monolayer h-BN on VS2 by ML-r²SCAN+rVV10 with HSE06 band edges (remark: this method failed a lab check) => n-SBH 3.99 eV
monolayer phosphorene on Nb2CS2 by ML-r²SCAN+rVV10 with HSE06 band edges (remark: this method failed a lab check) => n-SBH 1.31 eV
SnS2 monolayer/ZrC(100) interface by ML-r²SCAN+rVV10 with HSE06 band edges (remark: this method failed a lab check) => n-SBH 0.14 eV
MoSSe monolayer (Se side down)/Mo(100) interface by ML-r²SCAN+rVV10 with HSE06 band edges (remark: this method failed a lab check) => n-SBH 0.82 eV
MoTe2 monolayer/Sc(0001) interface by ML-r²SCAN+rVV10 with HSE06 band edges (remark: this method failed a lab check) => n-SBH 0.60 eV
SnSe2 monolayer/Sn(101) interface by ML-r²SCAN+rVV10 with HSE06 band edges (remark: this method failed a lab check) => n-SBH 0.05 eV
SnO monolayer/Zn(0001) interface by ML-r²SCAN+rVV10 with HSE06 band edges (remark: this method failed a lab check) => n-SBH 1.63 eV
BiOBr monolayer/Os(0001) interface by ML-r²SCAN+rVV10 with HSE06 band edges (remark: this method failed a lab check) => n-SBH -0.36 eV
WSi2N4 monolayer/Nb(110) interface by ML-r²SCAN+rVV10 with HSE06 band edges (remark: this method failed a lab check) => n-SBH 0.53 eV
SnO monolayer/Rh(110) interface by ML-r²SCAN+rVV10 with HSE06 band edges (remark: this method failed a lab check) => n-SBH 2.12 eV
PbI2 monolayer/CoSi2(111) interface by ML-r²SCAN+rVV10 with HSE06 band edges (remark: this method failed a lab check) => n-SBH 0.74 eV
SnO monolayer/ZrSiS interface by ML-r²SCAN+rVV10 with HSE06 band edges (remark: this method failed a lab check) => n-SBH 2.55 eV
ZrSe3 monolayer/PdTe2 interface by ML-r²SCAN+rVV10 with HSE06 band edges (remark: this method failed a lab check) => n-SBH 0.41 eV
ZrSe2 monolayer/PtTe interface by ML-r²SCAN+rVV10 with HSE06 band edges (remark: this method failed a lab check) => n-SBH 0.24 eV
monolayer WSSe (S side down) on Cu(111) by ML-r²SCAN+rVV10 with HSE06 band edges (remark: this method failed a lab check) => n-SBH 0.43 eV
monolayer WSSe (S side down) on PtTe2 by ML-r²SCAN+rVV10 with HSE06 band edges (remark: this method failed a lab check) => n-SBH 0.44 eV